# Predictions of a model fitted to DFT for possibly hypothetical materials (not first-principles results)

With ML-r2SCAN+rVV10 with HSE06 band edges, we obtain for Y(0001)/NaTaO<sub>3</sub>(120) an electron barrier height of -0.11 eV.
With ML-r2SCAN+rVV10 with HSE06 band edges, we obtain for In(101)/KTaO<sub>3</sub>(110) an electron barrier height of -0.57 eV.
With ML-r2SCAN+rVV10 with HSE06 band edges, we obtain for Bi(0001)/Sr-terminated SrZrO<sub>3</sub>(010) an electron barrier height of 3.04 eV.
With ML-r2SCAN+rVV10 with HSE06 band edges, we obtain for Ag(001)/La<sub>2</sub>SiO<sub>5</sub>(−101) an electron barrier height of 2.81 eV.
Calculations on Pb(001) on Y2SiO5(−111) (X2 oxyorthosilicate structure) with ML-r2SCAN+rVV10 with HSE06 band edges yield an electron barrier height of 2.97 eV.
Calculations on Pt(001)/Ca-terminated CaZrO<sub>3</sub>(010) with ML-r2SCAN+rVV10 with HSE06 band edges yield an electron barrier height of 2.54 eV.
Calculations on Al(111) on SiO2(101) (α-cristobalite structure) with ML-r2SCAN+rVV10 with HSE06 band edges yield an electron barrier height of 3.25 eV.
With ML-r2SCAN+rVV10 with HSE06 band edges, we obtain for Mo(110) on Sn-ended SrSnO3(010) (orthorhombic perovskite structure) an electron barrier height of 0.22 eV.